At the ML-r2SCAN+D4 level, monoclinic Hf₄Ta₃Hg₂B₁₂ (C2/m, monoclinic) shows an estimated E_gap of 0.0 eV.
According to ML-r²SCAN, triclinic La₄AgIrAu₃ (P1, triclinic) has an estimated E_gap of 0.0 eV.
At the ML-TASK level, tetragonal LuOF (P4/nmm, tetragonal) shows an estimated E_gap of 6.8 eV.
At the ML-r2SCAN+U level, NaGaCr4S8 (F-43m) shows an estimated E_gap of 1.2 eV.
According to ML-r2SCAN+U, triclinic Mg₂IrPtF₁₂ (P1, triclinic) has an estimated E_gap of 0.8 eV.
At the ML-r²SCAN level, trigonal Ni₆ZnGa₅ (P3̄m1, trigonal) shows an estimated E_gap of 0.0 eV.
According to ML-r²SCAN, orthorhombic ZrAuS₂O₇ (Aem2, orthorhombic) has an estimated E_gap of 1.4 eV.
According to ML-r²SCAN, Y2Sc2SnMgO (R3m) has an estimated E_gap of 0.0 eV.
At the ML-r2SCAN+U level, monoclinic Ni₂Rh₂O₅ (C2/m, monoclinic) shows an estimated E_gap of 1.2 eV.
At the ML-r²SCAN level, monoclinic YZr₂Sc₃N₂₀O₆ (P2₁, monoclinic) shows an estimated E_gap of 2.7 eV.
At the ML-r2SCAN+rVV10 level, tetragonal Mg₂CdSb₂ (P4₂/nmc, tetragonal) shows an estimated E_gap of 0.7 eV.
According to ML-r2SCAN+rVV10, monoclinic C₁₄H₁₄S₂ (C2, monoclinic) has an estimated E_gap of 3.1 eV.